Formula; Symmetry; Theory; Predicted VBM–CBM gap [eV]
Sr6Ta8N8O9; Pc; ML-r2SCAN meta-GGA; 0.00